Machine-learning estimates, not calculations

- PdCoO2 (01-12) (R-3m)/AcH2 (110) (Fm-3m) junction: ML-estimated r2SCAN+rVV10 separation work 2.3 J/m2
- Tc (10-10) (P63/mmc)/Ba2Nb5O9 (001) (P4/mmm) junction: ML-estimated r2SCAN+rVV10 separation work 2.2 J/m2
- Cs2SnCl6 (110) (Fm-3m)/SrZrO3 (110) (Pm-3m) junction: ML-estimated r2SCAN+rVV10 separation work 0.3 J/m2
- SrTe (100) (Fm-3m)/YPtSb (100) (F-43m) junction: ML-estimated r2SCAN+rVV10 separation work 1.3 J/m2
- TaSb2 (10-1) (C2/m)/YIr2 (100) (Fd-3m) junction: ML-estimated r2SCAN+rVV10 separation work 2.3 J/m2
- NbAs (103) (I41md)/NiSi2 (111) (Fm-3m) junction: ML-estimated r2SCAN+rVV10 separation work 1.5 J/m2
- Co2FeAl (110) (Fm-3m)/CuGaSe2 (110) (I-42d) junction: ML-estimated r2SCAN+rVV10 (remark: this method failed a lab check: work of separation) separation work 1.8 J/m2
- Cu2CdSnTe4 (001) (I-42m)/Ba2PbO4 (001) (I4/mmm) junction: ML-estimated r2SCAN+rVV10 separation work 0.7 J/m2